compound, symmetry, theory, result
(H₃O)₂SiF₆·2H₂O, P2₁/c, ML-r2SCAN+rVV10, hole effective mass m_h* 17.3 m_e
B12H25Rh3C9N12, Imm2, ML-r2SCAN+rVV10, hole effective mass m_h* 1.92 m_e
Si₁₂H₂₅C₆S₈O₈, P2₁/m, ML-r2SCAN+rVV10, hole effective mass m_h* 5.3 m_e
WPdZn₂O₆, P1, ML-r2SCAN+U, hole effective mass m_h* 3.01 m_e
Ge₃Te₂S, P1, ML-r2SCAN+rVV10, hole effective mass m_h* 0.230 m_e
PuLaNa₂Se₄, P2/m, ML-r2SCAN+rVV10, hole effective mass m_h* 1.70 m_e
Mg2Cu3SO11, P-1, ML-r2SCAN+U, hole effective mass m_h* 7.6 m_e
CaHf2O6, P-1, ML-r2SCAN meta-GGA, hole effective mass m_h* 3.23 m_e
K4Rb4Hf5Zr5O24, Cm, ML-r2SCAN meta-GGA, hole effective mass m_h* 3.5 m_e
UY₂Tl₂S₆, C2/m, ML-r2SCAN+rVV10, hole effective mass m_h* 11.7 m_e
AuSnF₆, P2₁/c, ML-r2SCAN meta-GGA, hole effective mass m_h* 15.6 m_e
CaAs2O6, C2/c, ML-r2SCAN meta-GGA, hole effective mass m_h* 2.94 m_e
TlNdB₂O₆, R3̄, ML-r2SCAN meta-GGA, hole effective mass m_h* 2.13 m_e
Ba2Fe2SiO7, Cmm2, ML-r2SCAN+U, hole effective mass m_h* 8.4 m_e
BaFeSbO, P3m1, ML-r2SCAN meta-GGA, hole effective mass m_h* 0.91 m_e
ZrCs₂Br₄Cl₂, C2/m, ML-r2SCAN+rVV10, hole effective mass m_h* 1.72 m_e
PbBiInBaS₅, R3m, ML-r2SCAN meta-GGA, hole effective mass m_h* 0.79 m_e
ThV₂O₉Se, P2₁, ML-r2SCAN meta-GGA, hole effective mass m_h* 8.3 m_e
PaInO₄, C2/c, ML-r2SCAN meta-GGA, hole effective mass m_h* 1.67 m_e
ordered Sb₂Te₀.₃₇₅Se₂.₆₂₅, C2/c, "ML-r2SCAN+rVV10, without spin-orbit coupling, averaged at 300 K, over all directions", mean hole effective mass m_h* 0.70 m_e
ZnRbBrCl₂, P2₁/m, ML-r2SCAN+rVV10, hole effective mass m_h* 2.82 m_e
CsAsP₄, P2₁/m, ML-r2SCAN meta-GGA, hole effective mass m_h* 1.09 m_e
C₃H₉Cl₄SSb, C2/c, ML-r2SCAN+rVV10, hole effective mass m_h* 3.10 m_e
Hf₄Sr₅Se₁₃, Pm, ML-r2SCAN+rVV10, hole effective mass m_h* 0.70 m_e